| crystal | theory | remark | effective work function [eV] |
|---|---|---|---|
| crystalline Hf3VN4 on top of HfO2 | ML-DFT-r2SCAN | a learned potential made the glass; this method failed a lab check | 3.58 |